Estimated by a model fitted to DFT

| Compound | Theory | Remark | Work of separation [J/m²] |
|---|---|---|---|
| ZnF2 (100) (rutile structure)–Pb (111) interface | ML-estimated r2SCAN+rVV10 | this method has passed no lab check, and failed one on pairs that react | 0.37 |
| Mo5Si3 (100)/TaTe4 (100) | ML-estimated r2SCAN+rVV10 | - | 1.67 |
| Rh (100)/YZn (111) | ML-estimated r2SCAN+rVV10 | - | 4.37 |
| C2/m Sr2Ru3O10(100) on Pnma NiGe(011) | ML-estimated r2SCAN+rVV10 | - | 1.82 |